# Neural-network predictions for possibly hypothetical materials (not simulated directly)

ML-r2SCAN gives C13H14OSe (space group P2_12_12_1) an E_g (r2SCAN, no SOC) of 3.54 eV.
ML-r2SCAN gives Rh2Ga6Ti2Sr5O21 (space group P-1) a m_e* (DOS) of 6.0 m0.